Estimated by a model fitted to DFT

Within estimated r2SCAN+rVV10, 4H SiC(11-20) with a cubic LuRh2(100) overlayer (remark: this method failed a lab check: work of separation) is found to have a work of separation of 3.36 J/m².
Within estimated r2SCAN+rVV10, orthorhombic Ag2O3(010) with a trigonal HfSe2(0001) overlayer is found to have a work of separation of 0.59 J/m².
cubic NiMnSb(100) with a cubic Rh(111) overlayer was studied in estimated r2SCAN+rVV10, where its work of separation equals 3.91 J/m².
Within estimated r2SCAN+rVV10, tetragonal TiAlN2(001) [rock salt (100)] with a cubic ScAl3(110) overlayer is found to have a work of separation of 2.19 J/m².
Within estimated r2SCAN+rVV10, cubic HgF2(100) with a cubic CoSi2(110) overlayer (remark: this method failed a lab check: work of separation) is found to have a work of separation of 3.04 J/m².
orthorhombic Rb2Se3(110) with an orthorhombic HfSi(001) overlayer was studied in estimated r2SCAN+rVV10 (remark: this method failed a lab check: work of separation), where its work of separation equals 1.26 J/m².
P6/mmm LaCu2(0001) on Fm-3m ZrO2(111) was studied in estimated r2SCAN+rVV10 (remark: this method failed a lab check: work of separation), where its work of separation equals 1.14 J/m².
Within estimated r2SCAN+rVV10, Ni2Si(101) with a CuAu(101) overlayer (remark: this method has passed no lab check, and failed one on pairs that react) is found to have a work of separation of 2.96 J/m².
Within estimated r2SCAN+rVV10, trigonal SiO2(10-10) with an orthorhombic WP2(010) overlayer (remark: this method failed a lab check: work of separation) is found to have a work of separation of 1.66 J/m².
Imm2 Cu2SnTe3(101) on P-3m1 CaCd2As2(0001) was studied in estimated r2SCAN+rVV10 (remark: this method failed a lab check: work of separation), where its work of separation equals 0.72 J/m².
rhombohedral KDyS2(10-14) with a cubic Pt(111) overlayer was studied in estimated r2SCAN+rVV10 (remark: this method failed a lab check: work of separation), where its work of separation equals 1.47 J/m².
Within estimated r2SCAN+rVV10, Pm-3m HfRu(110) on P63/mmc Ti2InN(0001) is found to have a work of separation of 4.85 J/m².